Surrogate-model predictions

Formula	Symmetry	System	Method	Remark	Result
zinc-blende Si0.5Ge0.5	-	O_Si-Cr_Si pair, alloy with ordered site occupancy	estimated DFT-HSE06	-	binding energy Eb for Fermi level at the valence band maximum (> 0 is attractive) 0.22 eV
wurtzite ZnO	P63mc	Cu on Zn's site next to interstitial Cr	ML-predicted DFT-HSE06	shallow levels aren't counted	triple donor level (3+/2+) above Ev 0.54 eV
rock-salt magnesium monoxide	-	interstitial carbon diffusion, q=+2	estimated DFT-HSE06	-	migration barrier 2.44 eV
β-gallia	-	C_i-Sn_Ga pair	estimated DFT-HSE06	shallow levels aren't counted	double donor level (2+/+) above Ev 2.82 eV
low quartz (silicon(IV) oxide)	-	H_i-K_Si pair	ML-predicted DFT-HSE06	-	binding energy Eb for (K_Si-H_i)[2-] formed from K_Si[3-] + H_i[+] (> 0 is attractive) 4.27 eV
wurtzite gallium mononitride	P63mc, hexagonal	O_N-Cl_N pair	ML-DFT-HSE06	shallow levels aren't counted	transition level (3+/+) above Ev 2.5 eV
4H-carborundum	-	La_C-Al_Si pair	ML-estimated DFT-HSE06	shallow levels aren't counted	acceptor level (0/-) below Ec 1.01 eV
diamond-cubic germanium	Fd-3m, cubic	Te_Ge-Ga_Ge pair	estimated DFT-HSE06	-	binding energy Eb for neutral pair from neutral constituents (> 0 is attractive) 1.58 eV
bixbyite yttrium(III) oxide	-	interstitial aluminum diffusion, q=-1	ML-DFT-r2SCAN	-	migration barrier 1.36 eV
alpha-aluminium oxide	R-3c, rhombohedral	Fe_Al-F_O pair	ML-DFT-HSE06	-	binding energy Eb for (F_O-Fe_Al)[0] formed from F_O[+] + Fe_Al[-] (> 0 is attractive) 0.85 eV
C	Fd-3m	B on C's site next to Si on C's site	estimated DFT-HSE06	-	binding energy Eb for (B_C-Si_C)[+] formed from B_C[-] + Si_C[0] + 2 h⁺ (> 0 is attractive) 0.58 eV
zinc-blende gallium monoarsenide	-	Na_Ga-In_Ga pair	ML-predicted DFT-HSE06	-	binding energy Eb for (In_Ga-Na_Ga)[-] formed from In_Ga[0] + Na_Ga[-] (> 0 is attractive) 0.03 eV
zinc-blende AlAs	F-43m	vacancy of As next to interstitial Co	ML-predicted DFT-HSE06	-	binding energy Eb for (v_As-Co_i)[+] formed from v_As[0] + Co_i[+] (> 0 is attractive) 0.95 eV
monoclinic hafnium dioxide	-	W_Hf-Ti_Hf pair	ML-predicted DFT-HSE06	shallow levels aren't counted	donor level (+/0) above Ev 3.45 eV
cubic boron monoarsenide	F-43m, cubic	C_As-Ag_B pair	ML-DFT-HSE06	-	binding energy Eb for (Ag_B-C_As)[+] formed from Ag_B[+] + C_As[-] + h⁺ (> 0 is attractive) 1.37 eV
monoclinic zirconium oxide	-	C_O-Ag_Zr pair	ML-estimated DFT-HSE06	shallow levels aren't counted	double acceptor level (-/2-) above Ev 3.74 eV